Please note that all values here are machine-learned estimates of the indicated method's results, not actual calculations or measurements. Some random noise has been added.

The ML-predicted HSE06 hybrid DFT result for the binding energy (positive if they attract) (between neutral defects) of the complex formed by W in an interstitial position and Sc in an interstitial position in rutile titanium(IV) oxide is -0.64 eV.
As for an extra C atom between lattice sites at the interface of Si(001) with an overlayer of Mo3Ge (A15) (remark: an idealized interface), the segregation energy per atom (most stable interface position minus a position inside the semiconductor) with ML-predicted r2SCAN meta-GGA comes out at -2.8 eV.
The ML-predicted r2SCAN meta-GGA prediction for the segregation energy per atom (most stable interface position minus a position inside the semiconductor) of the N_i defect where Ca meets Si(110) (remark: an idealized interface) is about -3.4 eV.
The binding energy of the complex for neutral defects (positive means attraction) obtained with ML-predicted HSE06 hybrid DFT for As on Te's site next to interstitial Ti in zinc-blende CdTe (F-43m) is 2.3 eV.
We consider Ag(001) bonded to polar orthorhombic hafnia-structured HfO2(210) with an amount of C equivalent to 0.36 ML in between (remark: not checked against measurements), for which the ML-predicted r2SCAN meta-GGA relaxed separation energy per unit area is 0.8 J/m2.
The ML-predicted r2SCAN meta-GGA result for the relaxed work of separation of a layer of La(111) on a substrate of B-ended ZrB2(0001) with 7.7 Cl atoms per square nanometre sandwiched between them (remark: not checked against measurements) is 2.9 J/m2.
Using ML-predicted HSE06 hybrid DFT, we find that the interstitial trapping energy for the complex formed when interstitial Mn joins the vacancy-centred N2V cluster in Si-I (remark: all defects neutral) is about 2.01 eV.
System: AgMg(110) on Mg-ended MgB2(0001) with Si at a coverage of 3/4 ML between them (remark: not checked against measurements); functional: ML-predicted r2SCAN meta-GGA; interfacial work of separation (both surfaces relaxed, impurity retained by the one that binds it more strongly): 1.7 J/m2.
Going by ML-predicted r2SCAN meta-GGA, the segregation energy per atom (most stable interface position minus a position inside the semiconductor) for Zn at an interstitial site in the interfacial region of Hf3Si2/Si(001) (remark: an idealized interface) should be -1.8 eV.
Checked the ML-predicted r2SCAN meta-GGA dopant segregation energy (best interface site relative to the semiconductor interior, negative if the interface is preferred) for a substitutional S atom at the interface of Si(001) with an overlayer of Cd (remark: an idealized interface) and got -2.8 eV.
